Estimated by a model fitted to DFT

According to ML-hybrid DFT (HSE06), a complex of carbon substituting for nitrogen and tin substituting for silicon in β-silicon nitride (remark: shallow levels aren't counted) has a (+1/0) level relative to the valence band maximum of 1.29 eV. At the ML-hybrid DFT (HSE06) level, In on C's site next to interstitial O in C (Fd-3m) shows an E<sub>b</sub> (Fermi level in the middle of the gap, energy released on pairing) of 0.85 eV.